# ML estimates

With ML-r2SCAN, we obtain for orthorhombic Cs$_2$V$_2$O$_6$·H$_2$O in #57 an average acoustic velocity of 1.71 km/s. Calculations on BaMgPtIn in Amm2 with ML-r2SCAN yield an average acoustic velocity of 1.97 km/s. With ML-r2SCAN+rVV10, we obtain for triclinic C$_{12}$H$_{40}$As$_2$Mn$_3$N$_8$S$_8$ in #2 an average acoustic velocity of 2.28 km/s. Calculations on tetragonal CuIn$_2$Y in #139 with ML-r2SCAN yield an average acoustic velocity of 2.66 km/s. With ML-r2SCAN+rVV10, we obtain for Sn₄SbBr₂S in P2/m, No. 10 an average acoustic velocity of 1.88 km/s. Calculations on trigonal C$_2$K$_2$Ni in #164 with ML-r2SCAN yield an average acoustic velocity of 2.95 km/s. Calculations on hexagonal AgAl$_3$Si$_2$Zr$_3$ in #189 with ML-r2SCAN yield an average acoustic velocity of 3.77 km/s. With ML-r2SCAN, we obtain for hexagonal Sc$_3$Zn$_{11}$ in #194 an average acoustic velocity of 2.94 km/s. Calculations on triclinic H$_6$NNaO$_6$P$_2$ in #1 with ML-r2SCAN+U+rVV10 yield an average acoustic velocity of 3.18 km/s. Calculations on orthorhombic GaHf$_6$InK in #38 with ML-r2SCAN yield an average acoustic velocity of 2.07 km/s. With ML-r2SCAN+U, we obtain for orthorhombic Fe$_7$Ge$_4$O$_{16}$Ru in #74 an average acoustic velocity of 3.84 km/s. Calculations on triclinic GeO$_{32}$W$_8$Y$_7$ in #1 with ML-r2SCAN+U yield an average acoustic velocity of 3.24 km/s.